Calculated results with some random noise added

approximate HSE06 gives the 1NN complex of the O vacancy with a vacant O site in β-Ga2O3 a binding energy for all-neutral constituents of 0.35 eV.

approximate HSE06 predicts that a complex of a hydrogen atom at an interstitial site and a hydrogen interstitial in silicon has an equilibrium binding energy at the conduction band's bottom of 1.2 eV.

approximate HSE06 gives the nearest-neighbour pair of a single Mg atom replacing Zr and the C-on-O substitution in monoclinic ZrO2 a charge-neutral pair binding energy of 5.1 eV.

approximate HSE06 predicts that the first-neighbour pair formed by the Be_i defect and one Fe atom in place of a host Ga atom in wurtzite GaN (P63mc) has a binding energy of the neutral pair of 2.33 eV.

approximate HSE06 predicts that the S_O-Si_Hf complex in monoclinic HfO2 (remark: a level of S_O–Si_Hf may be missing) has a binding energy in the neutral charge state of 2.5 eV.

approximate HSE06 predicts that a C atom occupying a B site next to a B vacancy in bulk hexagonal BN (remark: v_B can rearrange into a lower defect) has a pair binding energy (C_B(0) + v_B(-2) → C_B–v_B(-2)) of 2.64 eV.

approximate HSE06 predicts that the nearest-neighbour configuration of an interstitial N atom and the Si_C substitutional defect in 4H-SiC (P63mc) (remark: Si_C–N_i(0) is lower with its parts further apart; Si_C–N_i can rearrange into a lower defect; N_i can rearrange into a lower defect) has a E_B (neutral) of 0.45 eV.

approximate HSE06 predicts that a complex of silicon substituting for lanthanum and zirconium at a lanthanum site in hexagonal La2O3 (remark: the host may rearrange around Si_La–Zr_La(0); a level of Zr_La(0) may be missing) has a binding energy (positive if they attract) (between neutral defects) of 1.24 eV.

approximate HSE06 gives the V_Cd-V_Te pair in zinc-blende CdTe an equilibrium binding energy at the valence band's top of 0.5 eV.

approximate HSE06 gives substitutional Ge on the Al sublattice paired with Ge in place of one Al atom in wurtzite AlN a binding energy of the +2 complex of -0.87 eV.

approximate HSE06 predicts that F substituting for O paired with Ca substituting for Al at nearest-neighbour distance in α-Al2O3 (R-3c) has a binding energy (attraction positive) for Ca_Al(+1) + F_O(+1) → Ca_Al–F_O(+2) of 0.07 eV.

approximate HSE06 gives substitutional S on the O site and the C_Si substitutional defect on neighbouring sites in α-quartz SiO2 (P3221) (remark: C_Si–S_O can rearrange into a lower defect) a pair binding energy at total charge -1 of 1.94 eV.

approximate HSE06 gives C on Si's site next to a vacancy of N in β-Si3N4 (remark: C_Si–v_N can rearrange into a lower defect) a binding energy (positive if they attract) (C_Si(0) + v_N(+1) → C_Si–v_N(+1)) of 2.54 eV.

approximate HSE06 predicts that an As vacancy beside a B atom occupying a Ga site in zinc-blende GaAs (F-43m) (remark: B_Ga–v_As can rearrange into a lower defect; v_As can rearrange into a lower defect) has an association energy for B_Ga(0) + v_As(+1) → B_Ga–v_As(+1) of -0.18 eV.